## CaMgTa2Ga2O10 (#166)
ML-HSE06 results
electronic permittivity: 3.66

## YNb2O6(IO3) (#57), W_Nb
ML-DD-RSH-CAM results
remark: further charges may be stable
transition level above valence band (+1/0): 3.66 eV

## amorphous TeO2–Ta2O5 (91.3 mol% TeO2, 8.7 mol% Ta2O5)
an ML model of a learned potential results
density: 5.02 g/cm³

## Se2GeO4 (#227), (110) surface plane, from the bulk band edges
ML-r2SCAN+U results
ionization energy: 6.44 eV

## CuNi4Se8 (#216)
ML-HSE06 results
formation energy: -0.36 eV/atom

## Ba2B4Se13 (#14), Br_Se
ML-r2SCAN with HSE06 band edges results
remark: further charges may be stable
transition level above valence band (+1/0): 0.80 eV

## Bi2Mo3O12 (#46), neutral Va_O, O-rich
ML-r2SCAN results
formation energy: 3.33 eV

## Si(111)/Ti2AlC interface, with segregated Ca
ML-r2SCAN results
interface energy: -0.33 J/m²